Neural-network predictions for known or invented materials:

Calculations on indium on the silver site in AgInSiS₄ in #82 (in the growth that favours it most) with ML-r2SCAN with HSE06 band edges (remark: further charges may be stable) yield a formation energy with Fermi level in mid gap of 1.05 eV.

With ML-r2SCAN+rVV10 with HSE06 band edges, we obtain for Cr on Sc's site in ScPSe3S in P-1 (in the growth that favours it most) (remark: further charges may be stable) a formation energy with Fermi level in mid gap of 0.55 eV.